About these data: all values are estimated by a machine-learned model of the named method and are neither calculated nor measured. Some random noise has been added.

If you need the binding energy for O substituting for Ge paired with a single H interstitial at nearest-neighbour distance in SiGe, ordered as zinc blende (the real alloy is random) (remark: all defects neutral), ML-estimated HSE06 gives 2.0 eV.
Next is Pt on the Ge sublattice with Re occupying one Ge site as its nearest neighbour in SiGe, ordered as zinc blende (the real alloy is random), where ML-estimated HSE06 puts the pair stabilization energy (energy saved by combining two neutral defects into a neutral complex) at 0.27 eV.
Our ML-estimated HSE06 estimate of the total binding energy for a vacancy whose nearest neighbours include one Zn and one Mg in germanium (remark: all defects neutral) is 3.00 eV.
The entry for interstitial vanadium bound to a vacancy whose nearest neighbours include three As in Ge records the ML-estimated HSE06 interstitial detachment energy (cost of moving the added interstitial far from the cluster, all species neutral) as 2.84 eV.
Method: ML-estimated HSE06; property: cluster binding energy (isolated neutral vacancy and dopants minus the neutral cluster); structure: a monovacancy with two S and one Zn substituted in its first shell in Si; value: about 7.18 eV.
For the nearest-neighbour pair of H occupying one Ge site and substitutional Pd on the Ge site in germanium (remark: all defects neutral), ML-estimated HSE06 gives the defect-pair binding energy as 1.41 eV.
Modelling the 1NN complex of Ca on a host lattice site with a substitutional Fe atom in silicon with ML-estimated HSE06, one finds that the neutral-pair binding energy is 1.8 eV.
The ML-estimated HSE06 prediction for the neutral binding energy (referenced to the two isolated neutral defects, positive if pairing is favoured) of a complex of a single Pt interstitial and substitutional Ag at nearest-neighbour separation in Ge (Fd-3m) is about 1.51 eV.
What does ML-estimated HSE06 give for the defect-pair binding energy (all species neutral, positive for attraction) of a pair of adjacent defects in germanium comprising a substitutional Bi atom and one Cr atom in an interstitial position? 0.5 eV.
In the case of the first-neighbour pair formed by Cl at an interstitial site and the Ta_Ge substitutional defect in Ge (Fd-3m), the pair binding energy (energy of the isolated neutral defects minus that of the neutral pair) from ML-estimated HSE06 is about 1.4 eV.
ML-estimated HSE06 binding energy (separated minus paired, all defects neutral) for substitutional vanadium as a nearest neighbour of the Pt_i defect in Ge: about 1.0 eV.
This section concerns the first-neighbour pair formed by Sr on the Si sublattice and Ni at a site normally held by Ge in SiGe, ordered as zinc blende (the real alloy is random) (remark: all defects neutral), whose defect-defect binding energy in ML-estimated HSE06 is 1.9 eV.
Here the binding energy for the Zr_i defect next to Cl occupying one Ge site in germanium (remark: all defects neutral) is given by ML-estimated HSE06 as 2.2 eV.
